# Learned estimates of DFT results for real and hypothetical materials

Formula  Space group  Method  Remark  Result
NH4OCN  P3m1  ML-r²SCAN  -  average electron effective mass 0.77 m_0
tetragonal GaAgSi2P4(103) slab  I-42m  ML-r²SCAN+rVV10  -  surface energy per unit area 0.97 J m-2
chalcopyrite CaGeN2(100) contacted by bcc lithium(110)  -  ML-r²SCAN+rVV10 with HSE06 band edges  this method failed a lab check  φ_Bn 1.90 eV
SiO2/HfO2 (amorphous, oxide dipole layer with Lu/Y = 75/25)  -  ML-r²SCAN  a learned potential made the glass; this method failed a lab check; the HfO2 is largely crystalline  change in threshold voltage -0.270 V